# Output of a DFT surrogate for materials that may not exist (not calculations)

| compound | symmetry | theory | remark | result |
|---|---|---|---|---|
| CuBS₂(101) (I4̄2d)/Cu₂CdSiS₄(010) (Pmn2₁) stack | - | ML-r²SCAN+rVV10 | this method failed a lab check | work of separation W_sep 0.7 J m⁻² |
| ML WSi₂N₄ contacted by Cu₃Au(111) | - | ML-r²SCAN+rVV10 with HSE06 band edges | this method failed a lab check | ΦBn 1.4 eV |
| NaLaSn | F-43m | ML-G0W0 with spin-orbit coupling | - | estimated band gap 0.7 eV |
| monoclinic Sr₂FeGa₃O₈ | P2₁ | ML-DFT-HSE06 | - | estimated band gap 4.5 eV |